| Compound | Space group | System | Functional | Migration barrier [eV] |
|---|---|---|---|---|
| V2MgHfO8 | Pc | magnesium diffusing interstitially, ion charge: 2, path: the easiest | ML-r2SCAN on a learned potential's paths | 0.9 |
| CaP4O11 | Cmce | oxygen vacancy hopping, ion charge: -2, path: the easiest | ML-HSE06 on a learned potential's paths | 0.8 |
| Zn2Be5MgCaP10 | P-1 | phosphorus diffusing interstitially, path: the easiest | ML-HSE06 on a learned potential's paths | 0.8 |
| Li2S2 | P42/mnm | Li migration by the vacancy mechanism, charge: 1, path: the easiest | ML-r2SCAN on a learned potential's paths | 0.3 |
| Mn2Ca3O8 | R-3m | oxygen vacancy hopping, ion charge: -2, path: the easiest | ML-r2SCAN on a learned potential's paths | 0.4 |
| BiSn9Ce12 | P6/m | bismuth diffusing interstitially, path: the easiest | ML-r2SCAN on a learned potential's paths | 0.7 |
| Ga2Ca6O | Fm-3m | oxygen diffusing interstitially, path: the easiest | ML-r2SCAN on a learned potential's paths | 1.2 |
| Pt2Ba6As | C2/m | platinum diffusing interstitially, path: the easiest | ML-r2SCAN on a learned potential's paths | 0.7 |
| WSc2O6 | C2/c | tungsten diffusing interstitially, ion charge: 2, path: the easiest | ML-r2SCAN on a learned potential's paths | 1.4 |
| NaMg2Ga2S5 | Cc | Na migration by the vacancy mechanism, charge: 1, path: the easiest | ML-HSE06 on a learned potential's paths | 0.6 |
| BiSb3S6 | R-3m | S migration by the vacancy mechanism, charge: -2, path: the easiest | ML-r2SCAN+rVV10 on a learned potential's paths | 0.8 |
| AgGaS2 | I4/mcm | Ag migration by the vacancy mechanism, charge: 2, path: the easiest | ML-HSE06 on a learned potential's paths | 0.4 |
| Pd2MoFe2Al3Ta | Cmc2_1 | tantalum vacancy hopping, path: the easiest | ML-r2SCAN on a learned potential's paths | 2.4 |
| CrLaOS2 | Pnma | oxygen vacancy hopping, ion charge: -2, path: the easiest | ML-r2SCAN on a learned potential's paths | 1.2 |
| Cd3Cu2Hg3S10 | P1 | Cd migration by the vacancy mechanism, charge: 2, path: the easiest | ML-r2SCAN+rVV10 on a learned potential's paths | 0.8 |
| Mo2VTm6S13 | P-1 | vanadium vacancy hopping, ion charge: 3, path: the easiest | ML-HSE06 on a learned potential's paths | 2.1 |
| SrPt2Bi2 | P4/nmm | Sr migration by the vacancy mechanism, path: the easiest | ML-r2SCAN+rVV10 on a learned potential's paths | 2.1 |
| Mn3Ni2 | P4/mmm | Mn migration by the interstitial mechanism, path: the easiest | ML-r2SCAN on a learned potential's paths | 0.6 |
| MgBaO2 | Cmcm | oxygen diffusing interstitially, ion charge: -2, path: the easiest | ML-HSE06 on a learned potential's paths | 0.8 |
| Sc14Cu2GeMo8O48 | C2/m | O migration by the vacancy mechanism, charge: 2, path: the easiest | ML-HSE06 on a learned potential's paths | 0.9 |
| WTlNb12Zr3O35 | P-3m1 | tungsten vacancy hopping, path: the easiest | ML-r2SCAN on a learned potential's paths | 2.8 |
| PbHf2O6 | C2/c | Pb migration by the vacancy mechanism, charge: 2, path: the easiest | ML-HSE06 on a learned potential's paths | 2.0 |
| ordered Cd0.5Zn0.5Se | Fmmm | selenium diffusing interstitially, path: the easiest | ML-HSE06 on a learned potential's paths | 0.4 |
| SnGa2In9 | P4/mmm | gallium vacancy hopping, path: the easiest | ML-r2SCAN on a learned potential's paths | 0.5 |